Properties predicted by machine learning:

At the ML-r²SCAN level, Zr₃Ti₂Co₃ [#71] shows an imaginary part of the dielectric constant at a wavelength of 633 nm of 23.
According to ML-r²SCAN, Sr₆MgIn₆Pd₃ [#25] has an imaginary part of the dielectric constant at a wavelength of 633 nm of 13.
At the ML-r²SCAN level, Y₂Ba₃Au₂ [#65] shows an imaginary part of the dielectric constant at a wavelength of 633 nm of 12.
At the ML-r²SCAN level, Ta₅CrCo₅Mo [#139] shows an imaginary part of the dielectric constant at a wavelength of 633 nm of 27.
At the ML-r²SCAN level, LaIrRhSi2 [I-4m2] shows an imaginary part of the dielectric constant at a wavelength of 633 nm of 16.
According to ML-r²SCAN, ordered Sc₁.₅Al₀.₅N [#194] has an imaginary part of the dielectric constant at a wavelength of 633 nm of 10.
At the ML-r²SCAN level, Y12Ag4Ge7Rh [R-3] shows an imaginary part of the dielectric constant at a wavelength of 633 nm of 17.
At the ML-r2SCAN+rVV10 level, Sr3Rh2Pd2Si4 [P-3m1] shows an imaginary part of the dielectric constant at a wavelength of 633 nm of 11.
At the ML-r²SCAN level, Pu5BiP4 [R-3m] shows an imaginary part of the dielectric constant at a wavelength of 633 nm of 13.
According to ML-r²SCAN, AlRhSb [#216] has an imaginary part of the dielectric constant at a wavelength of 633 nm of 6.
At the ML-r2SCAN+rVV10 level, NpSe₅ [#63] shows an imaginary part of the dielectric constant at a wavelength of 633 nm of 11.
According to ML-r2SCAN+rVV10, Sb₂SnBi [#59] has an imaginary part of the dielectric constant at a wavelength of 633 nm of 21.
According to ML-r²SCAN, Hf2Al [I4/mmm] has an imaginary part of the dielectric constant at a wavelength of 633 nm of 23.
According to ML-r2SCAN+rVV10, BaYAu₂Si₂ [#5] has an imaginary part of the dielectric constant at a wavelength of 633 nm of 13.
At the ML-r²SCAN level, Li₂AgPb [#216] shows an imaginary part of the dielectric constant at a wavelength of 633 nm of 2.
According to ML-r²SCAN, Ti₂CdN [#2] has an imaginary part of the dielectric constant at a wavelength of 633 nm of 21.